ML-RPBE gives the (10-13) surface of MgMo2CN2 (P63/mmc) an Ead of C using RPBE of 1.9 eV.

ML-RPBE gives the (112) surface of Fe5Pt3 (P4/mmm, no. 123) an energy of adsorption of CO (GGA-RPBE) of -1.3 eV.

ML-RPBE predicts that the (001) surface of Ni3MnS8 (Immm, no. 71) has an Ead of Cl using RPBE of 0.5 eV.

ML-r²SCAN predicts that the (112) surface of Ir15AgZn4 (P4/mmm, no. 123) has a meta-GGA (r2SCAN) adsorption energy for *F of -0.1 eV.

ML-r²SCAN predicts that the (001) surface of Ir3Se7 (P4_2/mnm, no. 136) has a ΔE_ads(NH3) at the r²SCAN level of -1.1 eV.

an ML model of the study of adsorption in HSE06 (starting from r2SCAN+rVV10's structures) predicts that the (0001) surface of Be24C9N4 (P-3m1, no. 164) has a DFT-HSE06 adsorption energy of atomic sulfur of -0.3 eV.

an ML model of the study of adsorption in HSE06+D4 (starting from r2SCAN+rVV10's structures) predicts that the (100) surface of NiAl2Ge3 (P2_1/c, no. 14) has an adsorption energy of sulfur from HSE06 with the D4 dispersion correction of -1.1 eV.

ML-RPBE gives the (010) surface of La3Th3AlSi12 (P2/c) an Ead of N using RPBE of -0.9 eV.

ML-RPBE gives the (10-11) surface of Y2GaSe (R-3m, no. 166) an Ead of C using RPBE of 2.4 eV.

an ML model of the study of adsorption in HSE06+D4 (starting from r2SCAN+rVV10's structures) predicts that the (10-1) surface of Ta5Be2Al8Ir9 (P2_1/m, no. 11) has an adsorption energy of oxygen from HSE06 with the D4 dispersion correction of -2.2 eV.

ML-RPBE gives the (001) surface of Pu2Br5 (P21/m) an Ead of H using RPBE of 0.3 eV.

ML-RPBE predicts that the (102) surface of SrLaCuN2 (Pnma, no. 62) has an Ead of N using RPBE of 0.7 eV.

an ML model of the study of adsorption in HSE06+D4 (starting from r2SCAN's structures) predicts that the (112) surface of V2B (I4/mcm, no. 140) has a HSE06-D4 adsorption energy of OH of -2.3 eV.

ML-RPBE predicts that the (0001) surface of HfNb2N3 (P-3m1) has an Ead of S using RPBE of -1.9 eV.

ML-r²SCAN predicts that the (113) surface of Mn9Au2V (P4/mmm, no. 123) has a meta-GGA (r2SCAN) adsorption energy for *F of -1.7 eV.

ML-r²SCAN gives the (100) surface of Pd4BiSb (C2/m, no. 12) a meta-GGA (r2SCAN) adsorption energy for *Cl of -0.7 eV.

ML-RPBE gives the (131) surface of MnCu6Ag2Rh3F18 (Fmm2) an Ead of C using RPBE of 3.0 eV.

an ML model of the study of adsorption in HSE06+D4 (starting from r2SCAN's structures) gives the (010) surface of PtAg5 (Cmmm, no. 65) an adsorption energy of hydrogen from HSE06 with the D4 dispersion correction of -0.2 eV.

ML-BEEF-vdW, on RPBE's structures predicts that the (100) surface of Mg2BiN (Imma, no. 74) has an E_ads of OH (BEEF-vdW) of -1.4 eV.

an ML model of the study of adsorption in HSE06 (starting from r2SCAN+rVV10's structures) predicts that the (0001) surface of CaY2Zn15Co2Ag3 (R-3m) has a DFT-HSE06 adsorption energy of atomic hydrogen of -0.4 eV.

ML-RPBE gives the (010) surface of Sr3Ga6WO15 (C2/m, no. 12) an Ead of N using RPBE of 2.1 eV.

an ML model of the study of adsorption in HSE06 (starting from r2SCAN's structures) gives the (01-12) surface of YPdAuZn (R3m, no. 160) a DFT-HSE06 adsorption energy of atomic hydrogen of -0.4 eV.

ML-RPBE gives the (0001) surface of Ru2IrZnSi2 (P-3m1, no. 164) an Ead of O using RPBE of 0.6 eV.

ML-r²SCAN predicts that the (211) surface of Rh4InBi12 (Im-3, no. 204) has a meta-GGA (r2SCAN) adsorption energy for *H of -0.1 eV.